Q: What does ML-DFT-r2SCAN give for SrGa$_2$GeO$_6$ (space group C2/c, No. 15)?
A: The m$_h$* is 3.5 m₀.